Crystal	Space group	Case	Method	IP [eV]
Zr3SeS5	Pnma	(001) surface	ML-r2SCAN+rVV10	6.47
SiMoO4(0 1 0) surface	No. 65	-	ML-r2SCAN+U	6.06